Estimated by a model fitted to DFT

cubic barium selenide (100) on a cubic sodium selenide (110) substrate was studied in estimated r2SCAN+rVV10, where its interfacial work of separation equals 0.64 J/m².
Within estimated r2SCAN+rVV10, full-Heusler Co2FeAl(110) on a titanium disilicide (111) [Fddd] substrate is found to have an interfacial work of separation of 3.31 J/m².